According to ML-r²SCAN with HSE06's shift, non-crystalline 44.6Nb2O5-20.7Ga2O3-34.7TiO2 (mol%) (remark: a learned potential made the glass; this method failed a lab check) has a predicted Tauc gap of 4.22 eV.

According to ML-r²SCAN+U, Tl2PaNpO6 (I4/mmm) has a mean linear CTE at 300 K of 7.9 ×10⁻⁶ K⁻¹.

At the ML-HSE06+SOC level, the junction between Cd0.75Mg0.25S0.4375Se0.5625 and ZnTe (substrate: Ge(110)) (remark: this method failed a lab check) shows a conduction band offset (ZnTe relative to Cd0.75Mg0.25S0.4375Se0.5625) of 0.90 eV.

According to ML-r2SCAN, a neutral Ta vacancy in BiHfTaO6 (P-31c) (Ta-rich) has a formation enthalpy of 14.37 eV.

According to ML-DD-RSH-CAM, S_C in CS2 (P63mc) (remark: further charges may be stable) has a donor level (+/0) above Ev of 0.92 eV.

At the ML-r²SCAN+rVV10 with HSE06 band edges level, the 1T'-MoTe2(001)/SnC2N4(100) [Pn-3m] interface (remark: this method failed a lab check) shows an n-type SBH of 2.25 eV.

At the ML-r²SCAN+rVV10 level, Cd2HfO4 (R-3) shows a bulk modulus B0 of 109 GPa.

At the ML-r2SCAN level, V_O^0 in BaLa2Cr3O13 (P-1) (O-rich regime) shows a formation enthalpy of 2.96 eV.

According to ML-r²SCAN+rVV10 with HSE06 band edges, Sc_Ge in stannite Cu2CdGeTe4 (optimal growth conditions for forming the defect) (remark: further charges may be stable) has a defect formation energy with EF halfway between the VBM and CBM of 1.09 eV.

At the ML-r²SCAN+rVV10 with HSE06 band edges level, monolayer ZrNCl on Ag(111) (remark: this method failed a lab check) shows an n-type SBH of 0.12 eV.

According to ML-r²SCAN+rVV10 with HSE06 band edges, Ni_P in In4AsP3 (P-43m) (optimal growth conditions for forming the defect) (remark: further charges may be stable) has a defect formation energy with EF halfway between the VBM and CBM of 2.14 eV.

According to ML-r2SCAN, Mn3CoGe2 (P-6m2) has a mean linear CTE at 300 K of 17.2 ×10⁻⁶ K⁻¹.

According to ML-r²SCAN+rVV10, Ir(100) on BaAgP(11-20), fit 2 (remark: this method failed a lab check) has a work of interfacial separation of 3.02 J/m^2.

According to ML-r2SCAN, KLiP2O6 (P21/c) has a formation energy per atom of -2.46 eV atom⁻¹.

At the ML-r2SCAN level, YCo3O6 (Cmcm) (temperature: 300) shows a mean κ_lat at 300 K with no phonon–isotope scattering (r2SCAN phonon BTE) of 39 W m⁻¹ K⁻¹.

According to ML-r2SCAN, Sr3Sn2In2 (Immm) has a plasma energy ħω_p of 2.46 eV.